Zr4PtCu [Cmmm, #65] was studied in ML-r²SCAN, where its percentage of solar radiation absorbed by an opaque slab equals 37.8 %.

Gd3Al5O12 [I-43m, #217] was studied in ML-r2SCAN and HSE06, where its ε0 − ε∞ equals 7.7.